Estimated by a model fitted to DFT

β-Co(111)/tetragonal TaRu(110) interface | estimated r²SCAN+rVV10 | work of separation: 4.96 J/m²